Estimated by a model fitted to DFT

At the ML-predicted r2SCAN+rVV10 level, the face-centered cubic Al(100)/tetragonal TaP(101) interface shows a work of separation per unit area of 2.6 J/m².